ML-r2SCAN gives Ca2Hg3MnP4 (P-4m2) a reflectance (dip in reflectance) of 35.8 %.

ML-r2SCAN predicts that MgAl5Co2Ru4 (I4/mmm) has a reflectance (dip in reflectance) of 40.3 %.

ML-r2SCAN predicts that PdTa14W (Cmmm) has a reflectance (dip in reflectance) of 45.9 %.

ML-r2SCAN gives RuRhY2 (P3m1) a reflectance (dip in reflectance) of 45.4 %.

ML-r2SCAN predicts that YMg8Ag4 (I4/mmm) has a reflectance (dip in reflectance) of 58.2 %.

ML-r2SCAN predicts that Li5Pd4Zn (P4/mmm) has a reflectance (dip in reflectance) of 52.5 %.

ML-r2SCAN+rVV10 gives Sn2Ge (I4/mmm) a reflectance (dip in reflectance) of 66.2 %.

ML-r2SCAN gives SnSe (Fm-3m) a reflectance (dip in reflectance) of 58.7 %.

ML-r2SCAN gives TaAu5 (Cmmm) a reflectance (dip in reflectance) of 46.9 %.

ML-r2SCAN+rVV10 gives V4CSe4N (R-3m) a reflectance (dip in reflectance) of 42.5 %.

ML-r2SCAN predicts that YIr (Pm-3m) has a reflectance (dip in reflectance) of 28.0 %.

ML-r2SCAN gives Zr4Ir3In (P4/mmm) a reflectance (dip in reflectance) of 42.6 %.